UZnSr2O6 in Fm-3m, (110) face, from the bulk band edges / ML-r2SCAN+U / ionization potential (IP): 6.16 eV
Na3CdCl5 in I4/mcm, (101) surface, from the bulk band edges / ML-HSE06 / ionization potential (IP): 7.84 eV